Machine-learning estimates, not calculations

A-lanthanum oxide, Y replacing La complexed with Te replacing O (Y_La–Te_O) by ML-estimated HSE06 (remark: shallow levels aren't counted) => trap level Et − Ev (+4/+6) 0.82 eV
hafnium silicate (HfSiO4) in I41/amd, #141, Sr replacing Hf complexed with Sn replacing Hf (Sr_Hf–Sn_Hf) by estimated HSE06 => binding energy of the complex for Sn_Hf[0] + Sr_Hf[-2] → (Sn_Hf–Sr_Hf)[-2] (energy cost of separating the pair) 0.13 eV